ML-estimated energy gap (terbium ruthenate (Tb2Ru2O7)): 0.66 eV